Within ML-DFT (r2SCAN), Au3In2Ge (space group Cmc2_1, orthorhombic) is found to have a modulus of hydrostatic compression of 84 GPa.

ZrPt7Si2 (space group I4/mmm, tetragonal) was studied in ML-DFT (r2SCAN), where its modulus of hydrostatic compression equals 230 GPa.